Surrogate-model predictions

| Compound | Theory | Remark | Result |
|---|---|---|---|
| Fd-3m LaRu2(110) on P21/m PbTi3O7(100) | ML-estimated r²SCAN+rVV10 | this method failed a lab check: work of separation | work of separation (WoS) 1.97 J/m² |
| I4/mcm CuAl2(211) on Pm-3m TmMg(100) | ML-estimated r²SCAN+rVV10 | - | work of separation (WoS) 2.86 J/m² |
| Fm-3m NiSi2(111) on I4/mmm In(110) | ML-estimated r²SCAN+rVV10 | - | work of separation (WoS) 1.41 J/m² |
| P4/nmm TaMoN(001) on P63/mmc PdTe(10-11) | ML-estimated r²SCAN+rVV10 | - | work of separation (WoS) 1.65 J/m² |
| Fm-3m Ca(110) on Fd-3m C(111) | ML-estimated r²SCAN+rVV10 | this method failed a lab check: work of separation | work of separation (WoS) 3.11 J/m² |
| BaMoO3(100) (Pm-3m)/CaS(100) (Fm-3m) junction | ML-estimated r²SCAN+rVV10 | this method failed a lab check: work of separation | work of separation (WoS) 1.91 J/m² |
| Sr(001) coating on TiO2-terminated cubic perovskite-structured SrTiO3(001) | ML-estimated r²SCAN+rVV10 | this method failed a lab check: a work of adhesion's change between two substrates | interfacial cleavage energy 1.94 J/m² |
| MoP2(010) (Cmc21)/NbRu(101) (P4/mmm) junction | ML-estimated r²SCAN+rVV10 | - | work of separation (WoS) 3.37 J/m² |